Machine-learning estimates, not calculations

When Nb on Hf's site next to interstitial C in monoclinic HfO2 is calculated with ML-HSE06, the binding energy (attraction positive) for Nb_Hf(0) + C_i(-2) → Nb_Hf–C_i(-2) is 0.75 eV.